Estimates, from a fitted model

For each compound: ML-estimated energy gap [electron-volts]; ML-estimated bulk modulus [GPa]
Cu₁.₉₀₄₄Ag₀.₁₆₅₆Zn₁.₀₆Ge₀.₈₆Si₀.₁Se₄ is 1.44 67
Pr3GeAsO9 is 4.54 130
K4CoO3 is 1.54 38
Nd₂Te₂O₉ is 3.76 130
BaBi₁.₉₄Ir₀.₀₆O₆ is 2.08 70
Lu0.99Ce0.01PO4 is 8.74 170
Ba₃Gd₄Ti₃S₄O₁₁ is 2.48 100
K₀.₄Cs₀.₆La₅C₂Cl₁₀ is 2.59 36
MgSn0.08Ge0.92N2 is 3.87 160
OsAsTe (P2₁/c) is 0.68 140
K₆Ga₃Sn₃AsSe₁₅ is 1.92 18
Ba₂TlInSe₅ is 1.87 33
CaSF is 2.86 62
Yb₂ZnSe₄ is 1.82 59
CsPb2Cl2.33Br2.67 is 4.00 15
Na2Ho2V2Se9 is 0.92 35
InBrS₀.₀₆O₀.₉₄ is 3.21 33
Sr₂MgAs₂ is 1.57 42
Na₂IrS₃ is 1.23 57
Mg₃Fe₂MoO₉ is 1.94 160
SiAg₂HgTe₄ is 0.90 39
Ba2SrSi2Se7 is 2.90 33
TbBa2GaS5 is 3.02 51
GaSb₀.₇₃P₀.₂₇ is 0.96 65
HoO0.693B0.007H1.6 is 2.61 90
ErH₃ is 2.55 90
Ge₀.₂Sn₀.₈O₂ is 3.82 220
Cs2Pb0.2Pd0.8Cl4 (P4/mmm) is 1.91 12
Ag₀.₆₅Bi₀.₁₈Tb₀.₂₇I₂ is 2.00 16
VLa₀.₅Bi₀.₅Se₂O₈ is 2.58 48
KMnAs₀.₅₂Bi₀.₄₈ (P4/nmm) is 0.56 28
Y₉MnCl₃O₁₄ is 2.50 120